- tetragonal LaSc₂P₂ [P4/mbm]: ML-r2SCAN ε2^inter(0.75 eV) 26
- orthorhombic Ca₂V₂Ir₃Pd₉ [Pmn2₁]: ML-r2SCAN ε2^inter(0.75 eV) 63
- tetragonal ZrPd₃ [I4/mmm]: ML-r2SCAN ε2^inter(0.75 eV) 9
- tetragonal Ti₂AgIr₂ [P4/mbm]: ML-r2SCAN ε2^inter(0.75 eV) 40
- cubic CaPdCoSn [F4̄3m]: ML-r2SCAN ε2^inter(0.75 eV) 24
- orthorhombic La₂Cu₄Co₃In [Cmm2]: ML-r2SCAN ε2^inter(0.75 eV) 56
- ScIrCa4Al [P4/mmm]: ML-r2SCAN ε2^inter(0.75 eV) 36
- trigonal ZrTi₈Ge₄SbAs₂ [P3m1]: ML-r2SCAN ε2^inter(0.75 eV) 37